Predictions of a model fitted to DFT for known or invented materials

1. Al8InGaAs10 (#6), As(i): ML-r2SCAN+rVV10 with HSE06 band edges (remark: further charges may be stable) (1+/0) defect level above the top of the valence band 0.70 eV
2. β-Al0.75In0.5Ga0.75O3/β-Ga1.5Al0.5O3 heterojunction, (−201) orientation, at the in-plane lattice constant of β-Al0.5Ga1.5O3: an ML model of a dielectric-dependent hybrid+SOC (remark: this method failed a lab check) valence band lineup (β-Al0.75In0.5Ga0.75O3 measured from β-Al0.5Ga1.5O3) 0.38 eV
3. Ca2SiO4 (P-3m1): ML-r2SCAN meta-GGA shear modulus 46.9 GPa
4. perovskite ErVO3: ML-r2SCAN+U and HSE06 total (electronic + ionic) dielectric constant 17.2
5. YBiO3 (R3c), Zr on Y's site: ML-HSE06 hybrid DFT (remark: further charges may be stable) (1+/0) defect level above the top of the valence band 3.46 eV
6. Cd4TlBiAs4 (#10): ML-r2SCAN meta-GGA shear modulus 21.3 GPa
7. AgAuO2 (P21/c), Se on O's site: ML-r2SCAN with HSE06 band edges (remark: further charges may be stable) (0/1-) defect level above the top of the valence band 1.80 eV
8. a-Y0.54Ga0.24Ta0.22O1.19N0.35: ML-r2SCAN meta-GGA (remark: a learned potential made the glass) formation energy -2.72 eV/atom
9. Sr2PbS4 (P321): ML-r2SCAN+rVV10 effective mass of a hole (m*_h) 1.95 mₑ
10. Fe on ZnTe(001): ML-r2SCAN meta-GGA interface energy per unit area 3.39 J/m^2
11. monolayer SnO on TaN(110): ML-r2SCAN+rVV10 work of separation without relaxation 1.92 J/m^2
12. Ga0.375In0.625P/Ga0.9375Al0.0625As heterojunction, (001) orientation, at the in-plane lattice constant of GaAs: ML-HSE06+SOC (remark: this method failed a lab check) conduction band lineup (Al0.0625Ga0.9375As measured from In0.625Ga0.375P) 0.00 eV
13. C15H13NO2 (#2), N(i): ML-HSE06 hybrid DFT (remark: further charges may be stable) (1+/0) defect level above the top of the valence band 0.70 eV
14. a-Te47Se30Si17As6: ML-r2SCAN with HSE06's shift (remark: a learned potential made the glass; this method failed a lab check) estimated Tauc bandgap E_g 1.00 eV
15. Cs4SeF2 (#63), (010) surface: ML-r2SCAN+rVV10 VBM depth below vacuum 2.45 eV
16. Mn15Fe5Cu4Os6 (#194): ML-DFT (PBEsol) shear modulus 129 GPa
17. CaYP7O20 (#2), temperature: 300: ML-r2SCAN+rVV10 κ_L (avg., isotopically pure, 300 K, r2SCAN-BTE) 1.39 W/m·K
18. dipotassium molybdate (#227): ML-r2SCAN meta-GGA (remark: without LO-TO splitting) ω_max(Γ) 922 cm-1
19. La2HfSe5 (#62), (011) surface, from the bulk band edges: ML-r2SCAN+rVV10 VBM depth below vacuum 4.60 eV
20. Pb0.5Ba0.5SnO3/KNbO3 heterojunction, (001) orientation, at the in-plane lattice constant of SrTiO3: an ML model of a dielectric-dependent hybrid+SOC (remark: this method failed a lab check) conduction band lineup (KNbO3 measured from Ba0.5Pb0.5SnO3) -0.56 eV
21. ZnIn2SnAs4 (#121), Ir(Sn): ML-r2SCAN+rVV10 with HSE06 band edges (remark: further charges may be stable) (0/1-) defect level above the top of the valence band 0.52 eV
22. Ag(BF4)F2 (C2/m), (311) surface: ML-r2SCAN meta-GGA VBM depth below vacuum 9.44 eV
23. Nb3SeTe3 (P63/m): ML-r2SCAN+rVV10, quasi-harmonic to first order mean linear thermal expansion coefficient at 300 K from r2SCAN 9.6 10⁻⁶/K
24. K2Te(110)/ZnGa2O4(100) stack, lattice match 2: ML-r2SCAN+rVV10 (remark: this method failed a lab check) work of separation (WoS) 1.16 J/m^2